Estimated by a model fitted to DFT

hexagonal NbGe2 (10-11) on a hexagonal NiSb (10-10) substrate by surrogate r²SCAN+rVV10 -> W_sep 1.93 J/m2
cubic Cs (110) on a cubic BN (100) substrate by surrogate r²SCAN+rVV10 (remark: this method failed a lab check: work of separation) -> W_sep 1.84 J/m2
P-6m2 TaN(11-20) on P6222 NbGe2(0001) by surrogate r²SCAN+rVV10 -> W_sep 3.62 J/m2
P63/mmc Tm(10-10) on I-42d CuBSe2(101) by surrogate r²SCAN+rVV10 (remark: this method failed a lab check: work of separation) -> W_sep 2.78 J/m2
tetragonal TbVO4 (100) on a monoclinic NdCuS2 (001) substrate by surrogate r²SCAN+rVV10 -> W_sep 0.91 J/m2
P-3m1 SrMg2As2(0001) on Fm-3m SrSe(100) by surrogate r²SCAN+rVV10 -> W_sep 0.57 J/m2
trigonal SnSe2 (0001) on a cubic CeO2 (111) substrate by surrogate r²SCAN+rVV10 -> W_sep 0.5 J/m2
Fm-3m YB12(110) on Fd-3m C(110) by surrogate r²SCAN+rVV10 (remark: this method failed a lab check: work of separation) -> W_sep 5.53 J/m2
orthorhombic HfSi (110) on an orthorhombic Na2S5 (011) substrate by surrogate r²SCAN+rVV10 (remark: this method failed a lab check: work of separation) -> W_sep 1.82 J/m2
hexagonal Os (0001) on an orthorhombic Pd7Se4 (010) substrate by surrogate r²SCAN+rVV10 -> W_sep 3.03 J/m2
P6/mmm ScB2(0001) on Fm-3m K2SiF6(110) by surrogate r²SCAN+rVV10 (remark: this method failed a lab check: work of separation) -> W_sep 0.62 J/m2
trigonal SrMg2As2 (10-11) on an orthorhombic BeO2H2 (101) substrate by surrogate r²SCAN+rVV10 -> W_sep 0.5 J/m2
TaN-terminated TaN (11−21) (ε-TaN structure) with a Be (0001) overlayer by surrogate r²SCAN+rVV10 (remark: this method has passed no lab check, and failed one on pairs that react) -> W_sep 2.87 J/m2
N-terminated TaN (0001) (tungsten carbide structure) with a Li (110) overlayer by surrogate r²SCAN+rVV10 (remark: this method has passed no lab check, and failed one on pairs that react) -> W_sep 4.11 J/m2
orthorhombic Mo2C (010) on a hexagonal MgB2 (10-10) substrate by surrogate r²SCAN+rVV10 -> W_sep 4.57 J/m2
tetragonal Ba3In2O6 (001) on a hexagonal Li3P (0001) substrate by surrogate r²SCAN+rVV10 -> W_sep 0.99 J/m2